formula	space group	system	method	remark	result
Ca<sub>4</sub>MgCdO<sub>6</sub>	P-4m2, tetragonal	(116)-oriented surface	ML-r2SCAN	-	valence band maximum below the vacuum level 4.28 eV
PuOCl	P4/nmm	-	ML-r2SCAN+U	-	average electron effective mass 3.6 m_0
FeCo2ZnC	P4/mmm	(101) surface	ML-r2SCAN	-	specific surface energy 2.12 J/m2
K<sub>3</sub>Sr<sub>3</sub>AlP<sub>4</sub>	P6<sub>3</sub>mc, hexagonal	-	ML-r2SCAN	-	G-modulus 19.2 GPa
film of MoSi<sub>2</sub>(101) on As<sub>2</sub>Te<sub>3</sub>(100)	-	-	ML-r2SCAN+rVV10 with HSE06 band edges	this method failed a lab check	n-type SBH 0.19 eV
W(110) contact to monolayer GeSe	-	-	ML-r2SCAN+rVV10	-	energy per unit area to separate the interface into unrelaxed slabs 4.05 J/m2
monolayer MoTe<sub>2</sub> covered by a-Si<sub>0.8</sub>Be<sub>0.2</sub>O<sub>1.8</sub>	-	-	ML-r2SCAN with hybrid band edges	a learned potential made the glass; this method failed a lab check	ΔE<sub>c</sub> (barrier for electrons) 2.44 eV
Li<sub>2</sub>Ga<sub>2</sub>CuAg	P-6m2, hexagonal	-	ML-r2SCAN	-	G-modulus 36.4 GPa
LiBr(100) on a Rb2PtCl6(111) substrate	-	-	ML-r2SCAN+rVV10	this method failed a lab check	work of separation per unit area 0.23 J/m2
GaAlN2	Pmc21	Mg on Ga's site, in the growth that favours it most	ML-r2SCAN with HSE06 band edges	further charges may be stable	energy of defect formation with the Fermi level at the gap centre 0.63 eV
Nb(110) contact to monolayer α-In<sub>2</sub>Se<sub>3</sub> (tetrahedral In down)	-	-	ML-r2SCAN+rVV10 with HSE06 band edges	this method failed a lab check	n-type SBH 0.49 eV
CoCu<sub>4</sub>Ga<sub>5</sub>	P4/mmm, tetragonal	-	ML-r2SCAN	-	G-modulus 37.1 GPa
ScHfFe<sub>2</sub>Al<sub>4</sub>	Pm, monoclinic	(100)-oriented surface	ML-r2SCAN	-	workfunction 3.77 eV
Sr2Ge2Se5	P21/c	F on Se's site	ML-r2SCAN+rVV10 with HSE06 band edges	further charges may be stable	acceptor ionization energy (0/-) 1.27 eV
La<sub>24</sub>LuIn<sub>7</sub>O<sub>48</sub>	Cm, monoclinic	-	ML-r2SCAN	-	formation energy per atom -3.29 eV atom⁻¹
Cs<sub>6</sub>Ti<sub>2</sub>O<sub>7</sub>	P2<sub>1</sub>/c, monoclinic	F at the O position (FO)	ML-DD-RSH-CAM	further charges may be stable	trap level E<sub>t</sub> − E<sub>v</sub> (+/0) 5.46 eV
PtSeS	F-43m, cubic	-	ML-r2SCAN+rVV10	-	formation energy per atom -0.38 eV atom⁻¹
MgAl<sub>2</sub>O<sub>4</sub>(001) with a Sb(0001) overlayer	-	-	ML-r2SCAN+rVV10 with HSE06 band edges	-	n-type SBH 3.76 eV
β-Al<sub>0.25</sub>In<sub>0.25</sub>Ga<sub>1.5</sub>O<sub>3</sub>/β-(Al<sub>x</sub>Ga<sub>1−x</sub>)<sub>2</sub>O<sub>3</sub> (x = 0.75) heterojunction, (−201) orientation, at the in-plane lattice constant of β-Ga<sub>2</sub>O<sub>3</sub>	-	-	an ML model of a dielectric-dependent hybrid + spin-orbit coupling	this method failed a lab check	valence band step from β-Al<sub>1.5</sub>Ga<sub>0.5</sub>O<sub>3</sub> to β-Al<sub>0.25</sub>In<sub>0.25</sub>Ga<sub>1.5</sub>O<sub>3</sub> 0.49 eV
amorphous N0.6Ti0.4O2.3 on GaN	-	-	ML-r2SCAN with hybrid band edges	a learned potential made the glass; this method failed a lab check	ΔE<sub>c</sub> (barrier for electrons) 1.30 eV
CaC(BO<sub>3</sub>)<sub>2</sub>	R-3, rhombohedral	-	ML-r2SCAN	-	static k value 7.0
amorphous Si44Ge15S41	-	-	ML-r2SCAN+rVV10	a learned potential made the glass	Young's modulus E 45.9 GPa
ScHfAu	Cmcm, orthorhombic	-	ML-r2SCAN	-	estimated E<sub>g</sub> 0.00 eV
PtZr<sub>6</sub>Cl<sub>15</sub>	Im-3m, cubic	-	ML-r2SCAN+rVV10	-	estimated E<sub>g</sub> 0.00 eV